Estimates from a network trained on simulations for possibly hypothetical materials (not calculations):

Calculations on tin in aluminum at 700 K with ML-DFT-r2SCAN yield a free energy change per solute atom on segregation from the bulk to grain boundaries of -0.66 eV.

Calculations on the cubic Ge(110)/kesterite-type Cu$_2$ZnSnS$_4$(100) interface with ML-r2SCAN+rVV10 (remark: this method failed a lab check) yield an ideal work of separation of 1.49 J m⁻².

Calculations on Zr2TiSeS4 (space group P3m1) with ML-DFT-HSE06 yield an estimated band gap of 0.03 eV.

Calculations on a film of orthorhombic CaZrO$_3$(010) on tetragonal PdS(001) with ML-r2SCAN+rVV10 with HSE06 band edges yield a hole barrier from CaZrO$_3$ into PdS of -1.74 eV.

Calculations on a dilute Ca solute in hexagonal C (space group P6$_3$/mmc, hexagonal) with ML-r2SCAN+rVV10 yield a solution energy E$_{sol}$ (elemental solute reference) of 6.82 eV.

With ML-DFT-r2SCAN, we obtain for crystalline Ti3MoN4 on amorphous HfSiO4 (remark: a learned potential made the glass; this method failed a lab check) an effective workfunction Φ$_{eff}$ of 4.00 eV.

Calculations on substitutional Sb on the Ge site in orthorhombic ordered GeSe$_{0.5}$S$_{0.5}$ (space group Pmc2$_1$, orthorhombic) with ML-r2SCAN+rVV10 with HSE06 band edges (remark: further charges may be stable) yield an ε(0/1+) − E$_v$ of 1.22 eV.

With ML-DFT-HSE06, we obtain for tetragonal Sn$_8$MoMg$_7$Sb$_{16}$ (space group P$\bar{4}$, tetragonal) an estimated band gap of 0.54 eV.

With ML-DFT-PBEsol, we obtain for the hexagonal V$_4$CAs$_3$ (10$\bar{1}$2) surface (space group P6$_3$/mmc, hexagonal) an E$_{vac}$ − E$_F$ of 4.46 eV.

Calculations on gallium in aluminum at 550 K with ML-DFT-r2SCAN yield a free energy change per solute atom on segregation from the bulk to grain boundaries of -0.23 eV.

With ML-r2SCAN+rVV10, we obtain for triclinic C$_{16}$H$_{13}$F$_6$Sb$_5$O (space group P1, triclinic) an average electron effective mass of 2.36 m0.

With ML-r2SCAN+rVV10 with HSE06 band edges, we obtain for the HfSiS–monolayer SnS interface (remark: this method failed a lab check) a Φ$_{Bn}$ of 1.60 eV.

With ML-DFT-r2SCAN, we obtain for the tetragonal AlYO$_2$S (100) surface (space group P4mm, tetragonal) an ionisation energy of 5.37 eV.

With ML-r2SCAN+rVV10, we obtain for the tetragonal ordered CaSe$_{0.5}$S$_{0.5}$ (110) surface (space group P4/mmm, tetragonal) a γ$_{surf}$ of 0.58 J m⁻².

With ML-DD-r2SCANH with spin-orbit coupling, we obtain for tetragonal CuCa$_2$O$_2$I$_2$ (space group I4/mmm, tetragonal) an estimated band gap of 2.57 eV.

With ML-DFT-r2SCAN, we obtain for triclinic ordered Cd$_{0.5}$Hg$_{0.5}$F$_2$ (space group P$\bar{1}$, triclinic) (remark: without LO-TO splitting) a highest-frequency Γ mode without LO–TO splitting of 431 cm⁻¹.

With ML-r2SCAN+U and HSE06, we obtain for FrFeF4 (space group Pbcm) a high-frequency dielectric constant of 2.45.

With ML-DFT-r2SCAN, we obtain for orthorhombic Zn$_2$CuMg$_2$ (space group Cmc2$_1$, orthorhombic) a bulk modulus K of 71 GPa.

With ML-DFT-r2SCAN, we obtain for hexagonal ordered Al$_{1.5}$In$_2$Ga$_{1.5}$V$_6$C$_4$ (space group P$\bar{6}$m2, hexagonal) a G of 89 GPa.

With ML-DFT-r2SCAN, we obtain for the amorphous SiO$_2$/HfO$_2$ interface modified by an oxide layer of 75 at.% Ti and 25 at.% Dy on a cation basis (remark: a learned potential made the glass; this method failed a lab check; the HfO2 is largely crystalline) a V$_{th}$ shift of -0.125 V.

With ML-PBEsol with spin–orbit coupling, we obtain for cubic Fe$_2$WB$_2$ (space group Fd$\bar{3}$m, cubic) a room-temperature resistivity of 41.9 μΩ·cm.

With ML-r2SCAN+rVV10, we obtain for the (001) surface of Cs4La2O5 (space group P-1) an ionisation energy of 2.07 eV.

With ML-DFT-HSE06, we obtain for the trigonal Al$_9$AuPt$_8$Ta$_8$Hf (10$\bar{1}$0) surface (space group P31m, trigonal) (from the bulk band edges) an ionisation energy of 4.92 eV.

With ML-DFT-r2SCAN, we obtain for Ca and Si on each other's sites in monoclinic RhCaSi$_4$ (space group C2/m, monoclinic) (charge: 0) an antisite pair formation energy (nearby sites) of 2.88 eV.